Estimated by a model fitted to DFT

With ML-r²SCAN+rVV10, we obtain for R-3m KSmS2(10-14) on Pnma Sb2Se3(101) a work of separation of 0.36 J/m2. Calculations on Cu3VS4(110) [P-43m]/CdP2(100) [Pna21] with ML-r²SCAN+rVV10 yield a work of separation of 0.83 J/m2. With ML-r²SCAN+rVV10, we obtain for a Pt3Sn(111)/B-terminated ScB2(11−21) stack (remark: this method has passed no lab check, and failed one on pairs that react) a work of separation of 3.8 J/m2. Calculations on P63/mmc V2GaC(0001) on P63/mmc Ru(10-10) with ML-r²SCAN+rVV10 yield a work of separation of 5.88 J/m2.